{"compound": "Ga2AsSb(001) covered by LuB2", "method": "ML-r2SCAN with HSE06 band edges", "remark": "this method failed a lab check", "electron barrier [eV]": -0.01}
{"compound": "3C-SiC(100) covered by TiAl3", "method": "ML-r2SCAN with HSE06 band edges", "remark": "this method failed a lab check", "electron barrier [eV]": 0.39}
{"compound": "ZnS(110) covered by GdSi2", "method": "ML-r2SCAN with HSE06 band edges", "remark": "this method failed a lab check; 4f levels left out", "electron barrier [eV]": 1.27}
{"compound": "AlGaN2(10-10) covered by InP3", "method": "ML-r2SCAN with HSE06 band edges", "remark": "this method failed a lab check", "electron barrier [eV]": 1.59}
{"compound": "InGaP2(110) covered by Pd2B", "method": "ML-r2SCAN with HSE06 band edges", "remark": "this method failed a lab check", "electron barrier [eV]": 0.89}
{"compound": "6H-SiC(0001) covered by MoN", "method": "ML-r2SCAN with HSE06 band edges", "remark": "this method failed a lab check", "electron barrier [eV]": 1.12}
{"compound": "AlN(000-1) covered by Ti2N", "method": "ML-r2SCAN with HSE06 band edges", "remark": "this method failed a lab check", "electron barrier [eV]": 2.04}
{"compound": "NbIr on Si(110), with segregated Sb", "method": "ML-r2SCAN with HSE06 band edges", "remark": "this method failed a lab check", "electron barrier [eV]": 0.42}